Output of a DFT surrogate (not first-principles results)

Formula & Space group & Method & Heat of formation [eV/atom] \\
\hline
Ta2Cu3Ge4O16 & F-43m & ML-DFT-r2SCAN & -1.87 \\
CoF3 & C2 & ML-r2SCAN+rVV10 & -2.12 \\